These calculated values have been blurred a little, so none is exact.

Here the ΔEc (WS2 relative to GaS) for WS2 on GaS is given by approximate r2SCAN+rVV10 with HSE06 band edges as about -0.35 eV.
Going by approximate hybrid DFT (HSE06), the transition level (−/2+) above Ev for a vacancy–tin defect pair (V_Zn–Sn_Ga) in monoclinic Ga1 In1 O4 Zn1 (No. 10, compositionally ordered alloy) (remark: the host may rearrange around Sn_Ga–v_Zn(+2); a lower state of Sn_Ga–v_Zn(+2) may be missing) should be about 0.9 eV.
For the migration barrier along [0 1 0] of P migration by the interstitial mechanism in Ga2O3 (C2/m, β-phase, charge +3), approximate hybrid DFT (HSE06) yields 1.9 eV.
Note that the approximate hybrid DFT (HSE06) partitioning energy (bulk Si minus bulk Si0.75Ge0.25) for Tl_Ge or Tl_Si at the interface between Si and the Si0.75Ge0.25(001) substrate (1.66×10¹⁴/cm²) (remark: the alloy is an ordered stand-in) is about 0.2 eV.
The energy at the substitutional site in the sixth Si atomic layer relative to the main interface site for Bi in place of Ge or Si at the interface of Si0.75Ge0.25 on Si(001) (1.69×10¹⁴ per cm²) (remark: the alloy is an ordered stand-in), according to approximate DFT (r2SCAN), is about 0.07 eV.
For a sulfur–magnesium defect pair (S_O–Mg_Si) in α-quartz SiO2, the approximate PBE0 complex binding energy for Mg_Si[2−] + S_O[0] ⇌ (Mg_Si–S_O)[2−] (energy released on pairing) is about 1.1 eV.
Approximate DFT (r2SCAN) migration barrier along [0 1 0] for diffusion of interstitial iron in ordered crystalline InGaZnO4 (+2 charge state, unpaired electrons: 4): about 0.6 eV.
Estimated migration energy in the (0 0 1) plane for diffusion of interstitial gallium in rhombohedral YOF (+1 charge state) (approximate DFT (r2SCAN)): 1.26 eV.
Here the complex binding energy for neutral pair from neutral constituents (energy released on pairing) for a vacancy–sulfur defect pair (V_N–S_N) in cubic B1 N1 (No. 216) (remark: S_N–v_N(0) can rearrange into a lower defect; S_N–v_N can rearrange into a lower defect; v_N can rearrange into a lower defect) is given by approximate hybrid DFT (HSE06) as 3.66 eV.
Going by approximate hybrid DFT (HSE06), the metastable acceptor level (−/0) above Ev for fluorine at the oxygen position in θ-Al2O3 should be about 5.5 eV.
